Machine-learning estimates, not calculations

Q: What does surrogate r2SCAN+rVV10 give for cubic NiMnSb (100) on cubic HoTe (100)?
A: The ideal work of separation (W_sep) is 2.14 J/m^2.

Q: What does surrogate r2SCAN+rVV10 give for delafossite PtCoO₂ (0001) on tetragonal Mo₅Si₃ (100)?
A: The ideal work of separation (W_sep) is 6.1 J/m^2.